Estimated by a model fitted to DFT

Q: What does ML-predicted HSE06 hybrid DFT give for Be on Zn's site next to N on S's site in zinc-blende ZnS (F-43m) (remark: shallow levels aren't counted)?
A: The (0/+) defect level above the top of the valence band is 0.09 eV.

Task: estimate the ML-estimated HSE06 hybrid DFT result for the C_O-Cr_i associate in HfO2 (Pca21) (remark: shallow levels aren't counted).
Answer: (0/+) defect level above the top of the valence band 3.04 eV

Q: What does ML-estimated HSE06 hybrid DFT give for the Hf_B-Si_N associate in hexagonal BN?
A: The binding energy of the complex (positive means attraction) for Fermi energy at the valence band edge is 0.33 eV.

Q: What does ML-predicted HSE06 hybrid DFT give for the Ga_Zr-Li_Hf associate in ZrHfO4 (Pc) (ordered arrangement of the alloy atoms)?
A: The binding energy of the complex (positive means attraction) for (Ga_Zr–Li_Hf)′ from Ga_Zr′ + Li_Hf× is 0.82 eV.

Task: estimate the ML-HSE06 hybrid DFT result for the Si_O-Y_Al associate in alpha-Al2O3 (remark: shallow levels aren't counted).
Answer: (4+/6+) defect level above the top of the valence band 1.47 eV

Task: estimate the estimated HSE06 hybrid DFT result for the Mg_C-Cu_i associate in cubic diamond (C).
Answer: binding energy of the complex (positive means attraction) for (Mg_C–Cu_i)× from Mg_C′ + Cu_i• 3.41 eV

Q: What does ML-estimated HSE06 hybrid DFT give for the As_O-Ti_Ga associate in β-Ga2O3?
A: The binding energy of the complex (positive means attraction) for neutral pair from neutral constituents is 1.46 eV.

Q: What does ML-estimated HSE06 hybrid DFT give for the Vac_Si-Cu_i associate in Si?
A: The binding energy of the complex (positive means attraction) for (Vac_Si–Cu_i)× from Vac_Si′ + Cu_i• is 1.69 eV.

Q: What does ML-predicted HSE06 hybrid DFT give for the C_O-N_i associate in α-quartz SiO2 (P3221) (remark: shallow levels aren't counted)?
A: The (−/0) defect level above the top of the valence band is 5.5 eV.

Task: estimate the ML-estimated HSE06 hybrid DFT result for migration of the Fe_Ga–Vac_Ga pair in GaN (-1 charge state).
Answer: migration barrier 2.59 eV

Task: estimate the surrogate HSE06 hybrid DFT result for interstitial Cu diffusion in GaAs (+2 charge state).
Answer: migration barrier 0.52 eV

Q: What does ML-estimated HSE06 hybrid DFT give for the Be_Zr-Ti_Zr associate in zircon-type ZrSiO4?
A: The binding energy of the complex (positive means attraction) for neutral pair from neutral constituents is 0.28 eV.

Task: estimate the ML-estimated r2SCAN meta-GGA result for interstitial Re diffusion in GaSb (+3 charge state).
Answer: migration barrier 1.18 eV

Q: What does ML-predicted HSE06 hybrid DFT give for interstitial Ni diffusion in SiGe (F-43m) (ordered zinc-blende, +1 charge state)?
A: The migration barrier is 0.34 eV.

Q: What does surrogate HSE06 hybrid DFT give for Cl on Ge's site next to interstitial Co in diamond-cubic Ge (Fd-3m)?
A: The binding energy of the complex (positive means attraction) for (Cl_Ge–Co_i)•• from Cl_Ge• + Co_i• is 0.49 eV.

Task: estimate the ML-HSE06 hybrid DFT result for the Ba_Al-Si_Al associate in rhombohedral AlLaO3.
Answer: binding energy of the complex (positive means attraction) for (Ba_Al–Si_Al)• from Ba_Al× + Si_Al• 0.37 eV

Task: estimate the ML-predicted r2SCAN meta-GGA result for migration of the C_P–Vac_P pair in GaP (neutral).
Answer: migration barrier 2.66 eV

Q: What does ML-HSE06 hybrid DFT give for the Ca_Si-O_N associate in Si2N2O (Cmc21) (remark: shallow levels aren't counted)?
A: The (−/0) defect level above the top of the valence band is 1.43 eV.

Task: estimate the ML-HSE06 hybrid DFT result for the Vac_Ti-Be_i associate in anatase TiO2 (I41/amd).
Answer: binding energy of the complex (positive means attraction) for (Vac_Ti–Be_i)′′ from Vac_Ti′′′′ + Be_i•• 1.91 eV

Task: estimate the ML-estimated r2SCAN meta-GGA result for interstitial Cl diffusion in Y2O3 (Ia-3) (bixbyite, +1 charge state).
Answer: migration barrier 1.64 eV

Task: estimate the ML-predicted HSE06 hybrid DFT result for interstitial Sr diffusion in Sc2O3 (Ia-3) (bixbyite, +2 charge state).
Answer: migration barrier 2.07 eV

Task: estimate the surrogate HSE06 hybrid DFT result for Zn on In's site next to a vacancy of In in bixbyite In2O3 (Ia-3).
Answer: binding energy of the complex (positive means attraction) for neutral pair from neutral constituents 1.29 eV

Task: estimate the surrogate HSE06 hybrid DFT result for the Vac_O-Fe_i associate in MgO (remark: shallow levels aren't counted).
Answer: (3+/4+) defect level below the bottom of the conduction band 5.09 eV

Q: What does estimated HSE06 hybrid DFT give for the P_La-Vac_O associate in A-type La2O3?
A: The binding energy of the complex (positive means attraction) for (P_La–Vac_O)• from P_La× + Vac_O• is 0.67 eV.

Q: What does ML-predicted HSE06 hybrid DFT give for Mg on C's site next to Si on C's site in 4H-SiC (P63mc)?
A: The binding energy of the complex (positive means attraction) for neutral pair from neutral constituents is 0.89 eV.

Q: What does surrogate HSE06 hybrid DFT give for the Zn_Ga-Co_i associate in ZnGaInO4 (P2/m) (ordered arrangement of the alloy atoms)?
A: The binding energy of the complex (positive means attraction) for (Zn_Ga–Co_i)•• from Zn_Ga× + Co_i•• is 1.22 eV.

Q: What does ML-r2SCAN meta-GGA give for migration of the C_Ti–Vac_Ti pair in TiN?
A: The migration barrier is 4 eV.

Task: estimate the surrogate HSE06 hybrid DFT result for the P_Zn-S_Te associate in ZnTe.
Answer: binding energy of the complex (positive means attraction) for (P_Zn–S_Te)′ from P_Zn′ + S_Te× 0.46 eV

Task: estimate the ML-HSE06 hybrid DFT result for the As_Hf-Vac_Hf associate in HfSiO4 (I41/amd).
Answer: binding energy of the complex (positive means attraction) for neutral pair from neutral constituents 2.89 eV

Task: estimate the ML-estimated HSE06 hybrid DFT result for the Si_W-H_i associate in 2H-WSe2 (P63/mmc) (remark: shallow levels aren't counted).
Answer: (−/0) defect level below the bottom of the conduction band 1.32 eV

Task: estimate the ML-HSE06 hybrid DFT result for a Li interstitial defect neighboring a vanadium interstitial defect in AlN.
Answer: binding energy of the complex (positive means attraction) for (Li_i–vanadium_i)• from Li_i• + vanadium_i× 0.55 eV

Task: estimate the estimated HSE06 hybrid DFT result for the Li_In-Cl_i associate in InP (remark: shallow levels aren't counted).
Answer: (0/+) defect level below the bottom of the conduction band 1.19 eV